Surrogate-model predictions for known or invented materials (not first-principles results):

ML-r2SCANh predicts that Ti₂PoO₆ (space group C2/m) has a high-frequency dielectric constant ε_∞ of 6.17.

ML-HSE06 gives Ba₁₂SrCa₃Ge₄N₁₆ (space group C2/c) a high-frequency dielectric constant ε_∞ of 5.60.

ML-r2SCAN predicts that a (203) slab of Ba₂InAlSnO₃ (space group P4/nmm) has a WF of 2.66 eV.

ML-HSE06+SOC gives the interface of SiGe (Ge content 90.625%) with ZnSSe (Se content 75%) grown on GaAs(110) (remark: this method failed a lab check) a conduction band step from Si₀.₀₉₃₇₅Ge₀.₉₀₆₂₅ to ZnS₀.₂₅Se₀.₇₅ of 0.00 eV.

ML-HSE06 predicts that O vacancy in Sr2ZnPtO5 (space group Cmc21) (remark: further charges may be stable) has an ε(+1/0) − E_v of 0.79 eV.

an ML model of the study of adsorption in HSE06 (starting from r2SCAN's structures) predicts that the (001) surface of Zr2MoRu (space group P4/mmm) has a CO adsorption energy (HSE06) of -3.15 eV.

ML-HSE06+SOC predicts that the interface of SiGe (Ge content 90.625%) with SiGe (Ge content 56.25%) grown on Si(001) (remark: this method failed a lab check) has a valence band step from Si₀.₄₃₇₅Ge₀.₅₆₂₅ to Si₀.₀₉₃₇₅Ge₀.₉₀₆₂₅ of 0.37 eV.

ML-r2SCAN predicts that the Al host with Y solute at T = 450 K has a GB segregation free energy of -0.95 eV.

ML-HSE06 gives BaMnSc2S5 (space group Cmcm) a predicted bandgap energy of 2.16 eV.

ML-HSE06 predicts that Y2Ti2VBiO12 (space group Imm2) has a predicted bandgap energy of 2.76 eV.

an ML model of a dielectric-dependent hybrid+SOC gives the interface of KTaO₃ with AgNbO₃ grown on KNbO₃(001) (remark: this method failed a lab check) a valence band step from AgNbO₃ to KTaO₃ of -0.88 eV.

ML-r2SCAN gives HfZnCo₂ (space group P4/mmm) a room-temperature resistivity of 11.7 micro-ohm cm.

ML-r2SCAN+rVV10 with HSE06 band edges predicts that the interface between CuZn (110) and PbWO₄ (101) (scheelite type) has a barrier height Φ_Bn of 1.96 eV.

ML-r2SCAN predicts that a (112) slab of ScInN₂ (space group P4/mmm) has an IP of 4.28 eV.

ML-HSE06 gives a Ni substitutional on Zr (Ni_Zr) in Zr₂(CN₂)N₂ (space group P3̄m1) (remark: further charges may be stable) an ε(0/−1) − E_v of 0.64 eV.

ML-r2SCAN predicts that MgSnAsP (space group Cc) has an effective mass of electrons of 0.130 m0.

ML-r2SCAN+rVV10 predicts that indium lanthanum gallium oxide glass (La/(In+La+Ga) = 0.19, Ga/(In+La+Ga) = 0.18) (remark: a learned potential made the glass) has a ΔE_form of -2.19 eV per atom.

ML-r2SCAN with HSE06 band edges predicts that interstitial H (Hᵢ) in LuTaO₄ (lutetium orthotantalate) (space group C2/c) (in the growth environment that most promotes this defect) (remark: further charges may be stable) has a formation energy with the Fermi level at midgap of 1.03 eV.

ML-r2SCAN+rVV10 with HSE06 band edges predicts that a Ni substitutional on Bi (Ni_Bi) in BiIn₃S₄ (space group Cc) (remark: further charges may be stable) has an ε(+1/0) − E_v of 1.03 eV.

ML-r2SCAN+U+rVV10 and HSE06 predicts that HgMn4Br8 (space group Pmm2) has a high-frequency dielectric constant ε_∞ of 3.75.

ML-r2SCAN+rVV10 predicts that Fe(H₂AsO₂)₃ (space group R3̄) (remark: without LO-TO splitting) has a top zone-centre optical mode of 2578 1/cm.

ML-r2SCAN+rVV10 gives cubic AlAs (110) with a tetragonal ZrSiSe (001) overlayer (remark: this method failed a lab check) a W_sep of 0.24 J/m^2.

ML-r2SCAN predicts that a (210) slab of GaInPbO₄ (space group Pna2₁) has an IP of 6.02 eV.

ML-r2SCAN+rVV10 predicts that non-crystalline germanium-tellurium-selenium (42 at.% Ge, 42 at.% Te and 16 at.% Se) (remark: a learned potential made the glass) has a density ρ of 5.22 g/cc.

ML-r2SCAN+rVV10 gives Fm-3m TbAs(100) on Ia-3 In2O3(110) (remark: this method failed a lab check) a W_sep of 1.46 J/m^2.

ML-HSE06 gives a (101̄0) slab of NaMnAlF₆ (space group P3̄1c) (from the bulk band edges) an IP of 7.09 eV.

ML-r2SCAN gives Na₃MnRh₃S₈ (space group R3̄m) an ion-clamped dielectric constant (r²SCAN) of 9.6.

ML-r2SCAN predicts that a (010) slab of HfZr₃O₈ (space group P1̄) (from the bulk band edges) has an IP of 7.29 eV.

ML-BEEF-vdW, on RPBE's structures predicts that a (102) slab of NiCoSb₂ (space group Pmma) has an E_ads of CO (BEEF-vdW) of -1.53 eV.

ML-r2SCAN+rVV10 with HSE06 band edges predicts that P21/c Bi2O3(010) on Fm-3m SrTe(100) has a valence band step from SrTe to Bi₂O₃ of -1.54 eV.

ML-HSE06+SOC gives the interface of SiGe (Ge content 40.625%) with SiGe (Ge content 46.875%) grown on Si(001) (remark: this method failed a lab check) a conduction band step from Si₀.₅₉₃₇₅Ge₀.₄₀₆₂₅ to Si₀.₅₃₁₂₅Ge₀.₄₆₈₇₅ of 0.03 eV.

ML-r2SCAN+rVV10 predicts that the (010) surface of TiAlC (space group Cmcm) has a WF of 3.52 eV.